| Crystal | Symmetry | Theory | Photovoltaic efficiency limit of a 0.5 μm film from direct optical transitions [%] |
|---|---|---|---|
| Rb2Li2US4 | C2/m | ML-r2SCAN shifted to the HSE06 gap | 4.5 |
| Mg$_3$Fe$_2$MoO$_9$ | Pna2$_1$, no. 33 | ML-r2SCAN+U shifted to the HSE06 gap | 1.9 |
| Li$_3$CuI$_4$ | I$\bar{4}$2m, no. 121 | ML-r2SCAN shifted to the HSE06 gap+SOC | 0.0 |
| Pt$_2$Ge(BO$_3$)$_2$ | R$\bar{3}$, no. 148 | ML-r2SCAN+U+rVV10 shifted to the HSE06 gap | 17.1 |